Surrogate-model predictions

When the nearest-neighbour pair of La on the Sn sublattice and substitutional Cd on the Sn site in cassiterite (SnO2) is calculated with ML-HSE06, the pair binding energy at total charge -1 is 0.81 eV.